{"formula": "Ru3 Th1", "sg": "P4/mbm", "xc": "ML-PBEsol", "estimated electronic band gap [eV]": 0.0}
{"formula": "Ni1 O2", "sg": "C2/c", "case": "(1 1 0) slab", "xc": "ML-r²SCAN", "ionisation energy [eV]": 7.2}
{"formula": "amorphous Te27Se73", "xc": "ML-r²SCAN+D3", "remark": "a learned potential made the glass", "ΔEf [eV/atom]": 0.1}
{"formula": "H10 N2 O2 Si5", "sg": "Pca2_1", "xc": "ML-r²SCAN+rVV10", "estimated electronic band gap [eV]": 5.7}
{"formula": "Cd1 Ge1 Hg1 Mo2 O4 S6", "sg": "P-1", "xc": "ML-r²SCAN+rVV10", "ΔHf [eV/atom]": -1.1}
{"formula": "MnF2(101)/Na2PtO2(001) heterostructure", "xc": "ML-r²SCAN+rVV10 with HSE06 band edges", "hole barrier from MnF2 into Na2PtO2 [eV]": -1.7}
{"formula": "Al3 Pd8 Y1", "sg": "P4/mmm", "xc": "ML-r²SCAN", "ΔHf [eV/atom]": -0.8}
{"formula": "Zn3Mo2O9(001) on top of Pt3Ge(211)", "xc": "ML-r²SCAN+rVV10", "remark": "this method failed a lab check", "work of separation [J m-2]": 1.1}
{"formula": "Cu(111) on LaScO3(001) (orthorhombic perovskite structure)", "xc": "ML-r²SCAN+rVV10", "remark": "this method failed a lab check", "work of separation [J m-2]": 1.2}
{"formula": "La2Ru2Si2B", "sg": "C2/m", "xc": "ML-r²SCAN", "intraband plasma frequency [eV]": 2.8}
{"formula": "Nb6C5 on GaP(001)", "xc": "ML-r²SCAN with HSE06 band edges", "remark": "this method failed a lab check", "electron injection barrier [eV]": 1.0}
{"formula": "W(110) on AlF3(11−20) (rhombohedral trifluoride structure)", "xc": "ML-r²SCAN+rVV10 with HSE06 band edges", "electron injection barrier [eV]": 3.0}
{"formula": "Cl5 Mn2 Rh1 S1", "sg": "P1", "xc": "ML-r²SCAN+rVV10", "remark": "without LO-TO splitting", "top zone-centre optical mode [cm^-1]": 370}
{"formula": "Sr3Al2O6", "sg": "Cm", "xc": "ML-r²SCAN, quasi-harmonic to first order", "αV/3 at 300 K (r2SCAN) [10⁻⁶/K]": 10}
{"formula": "Cr3 Mg2 N5", "sg": "Cmc2_1", "case": "V(N)^{0} defect, under nitrogen-rich conditions", "xc": "ML-r²SCAN", "defect formation energy [eV]": 1.9}
{"formula": "Cd2 Hg1 Mg6 Te12 Zn3", "sg": "P-62m", "case": "T = 300 K", "xc": "ML-r²SCAN+rVV10", "κ_lat without phonon-isotope scattering [W/m-K]": 2.2}